Estimates, from a fitted model

For each compound: ML-estimated Debye temperature [K]; ML-estimated bulk modulus B [gigapascals]; ML-estimated mean atomic volume [Å³]; ML-estimated linear thermal expansion coefficient [×10⁻⁶ K⁻¹]; ML-estimated formation enthalpy [eV/atom]
Mn3CoSi0.7Ge0.3 | 499 141 12.30 13.0 -0.26
PdCl4 | 166 15.7 24.2 26.4 -0.41
Sr3As2S8 | 260 35.7 24.8 16.3 -1.25
LiNi6P4 | 390 155 12.07 13.0 -0.60
InCo4P12 | 574 145 14.34 8.3 -0.42
PdBi0.3Sn1.7 | 197 91 22.0 14.8 -0.44
Pnma Ca0.83Sr0.17Pd3P | 242 116 16.95 14.6 -0.85
K0.85Rb0.15I | 124 12.0 45.2 41.1 -1.70
Cr2PbO4 | 345 135 12.29 6.7 -2.00
Cmcm BaNdCuTe3 | 179 38.0 31.7 15.5 -1.43
Ti2AlC0.1N0.9 | 734 171 13.01 8.7 -1.17
BaGe12Ni4 | 322 97 17.39 13.8 -0.26
NdAsRh | 249 116 20.4 10.7 -1.16
K2Fe3As3 | 243 40.1 21.6 22.3 -0.38
HfAlGe | 346 116 17.64 10.8 -0.56
Pa-3 Ni0.55Co0.45S2 | 437 89 15.11 12.8 -0.46